Rough figures, taken from calculations and perturbed at random.

The approximate HSE06 functional places the pairing energy (> 0 is attractive) for (N(i)–O(i))^- from N(i)^- + O(i)^0 for interstitial N next to interstitial O in 4H-SiC (P63mc) (remark: N_i–O_i can rearrange into a lower defect; N_i can rearrange into a lower defect) at about 1.51 eV.
The approximate HSE06 data give the pairing energy (> 0 is attractive) for EF = Ev + Eg/2 for interstitial H next to interstitial O in zinc-blende SiGe (F-43m, an ordered alloy) as 0.2 eV.
This section concerns a substitutional Mg impurity at the Si site complexed with a substitutional Ge impurity at the Si site in beta-Si3N4 (remark: Ge_Si–Mg_Si(-2) is lower with its parts further apart), whose pairing energy (> 0 is attractive) for (Ge(Si)–Mg(Si))^2- from Ge(Si)^0 + Mg(Si)^2- in approximate PBE0 is about -0.13 eV.
Here the pairing energy (> 0 is attractive) for (Zr(Hf)–V(O))^2+ from Zr(Hf)^0 + V(O)^2+ for the O vacancy complexed with a substitutional Zr impurity at the Hf site in HfO2 (Pca21, no. 29) is given by approximate HSE06 as -0.3 eV.
At the approximate HSE06 level, the pairing energy (> 0 is attractive) for (N(O)–Y(Al))^4+ from N(O)^3+ + Y(Al)^+ for a substitutional Y impurity at the Al site complexed with a substitutional N impurity at the O site in α-Al2O3 (R-3c, no. 167) (remark: N_O–Y_Al(+4) may not be converged; the host may rearrange around N_O–Y_Al(+4)) is about 0.7 eV.
